## glassy B31C56N13 (mass density 2.708 g cm⁻³)
ML-r2SCAN+rVV10 results
remark: a learned potential made the glass; the potential biases the coordination
mean coordination number ⟨r⟩: 3.5

## amorphous Ni47Co53
ML-DFT (r2SCAN) results
remark: a learned potential made the glass
mean coordination number ⟨r⟩: 12.4

## melt-quenched amorphous Ni81Mo13Al6
ML-DFT (r2SCAN) results
remark: a learned potential made the glass
mean coordination number ⟨r⟩: 12.2

## glassy Ge31Sb12S57
ML-r2SCAN+rVV10 results
remark: a learned potential made the glass
mean coordination number ⟨r⟩: 2.7

## amorphous B75Si21N4 at 2.117 g/cm³
ML-r2SCAN+rVV10 results
remark: a learned potential made the glass; the potential biases the coordination
mean coordination number ⟨r⟩: 5.1

## glassy Ge26As11Se12S51
ML-r2SCAN+rVV10 results
remark: a learned potential made the glass
mean coordination number ⟨r⟩: 2.6

## glassy Ga29Sb6Te58S7
ML-r2SCAN+rVV10 results
remark: a learned potential made the glass
mean coordination number ⟨r⟩: 3.0

## glassy Co75Fe15O10
ML-DFT (r2SCAN) results
remark: a learned potential made the glass
mean coordination number ⟨r⟩: 11.9